Estimated by a model fitted to DFT

Q: What does surrogate HSE06 give for a nearest-neighbor pair of a Li interstitial and interstitial H in Hf0.5Zr0.5O2 in hafnia's polar orthorhombic form, with Hf and Zr in alternate (001) planes?
A: The binding energy (Fermi level at mid-gap) is -0.09 eV.

Task: estimate the ML-estimated HSE06 result for N on O's site next to interstitial Li in cubic Sc2O3.
Answer: binding energy of the complex formed via N_O(+2) + Li_i(+1) → N_O–Li_i(+3) -0.45 eV

Q: What does surrogate HSE06 give for a nearest-neighbor pair of interstitial Be and In substituting for Al in wurtzite AlN (P63mc)?
A: The binding energy at E_F = the valence band's top is 0.15 eV.

Task: estimate the ML-estimated HSE06 result for titanium on the carbon site beside a carbon atom occupying a silicon site in 3C-SiC.
Answer: fixed-charge binding energy for C_Si(0) + Ti_C(0) → C_Si–Ti_C(0) 1.76 eV

Q: What does ML-HSE06 give for the Sc_In substitutional defect directly beside Ti on the In sublattice in crystalline InGaZnO4, with Ga and Zn ordered in rows?
A: The binding energy when E_F lies at the conduction band's bottom is 0.09 eV.

Task: estimate the ML-predicted HSE06 result for substitutional Mn on the Al sublattice beside Ge at an Al site in theta-Al2O3.
Answer: binding energy evaluated at mid-gap 0.61 eV

Q: What does surrogate HSE06 give for the Mo_Ga-C_i pair in beta-Ga2O3 (C2/m) (remark: shallow levels aren't counted)?
A: The thermodynamic +3/+2 level above the valence band is 1.78 eV.

Q: What does estimated HSE06 give for Cl at an O site paired with Y in place of one Ge atom in rutile GeO2 (remark: shallow levels aren't counted)?
A: The E(+2/+1) − E_VBM is 0.07 eV.